# Learned estimates of DFT results for real and hypothetical materials (not calculations)

With ML-r²SCAN+rVV10, we obtain for the Immm RbO (011)/C2/c LaNbO4 (22-1) interface (remark: this method failed a lab check) a work of separation of 0.47 J/m².